Learned estimates of DFT results (not calculations).

crystal, space group, theory, ionization potential (IP) [eV]
CdB₅O₇F₃(3 1 0) surface, "Cmc2₁, #36", ML-r2SCAN meta-GGA, 7.90